compound & space group & method & remark & result \\
\hline
VPt on AlN(000-1) & - & ML-r2SCAN with HSE06 band edges & this method failed a lab check & electron barrier 2.27 eV \\
Ba2Mg3AlGe4 & No. 115 & ML-r2SCAN & - & estimated band gap 0.00 eV \\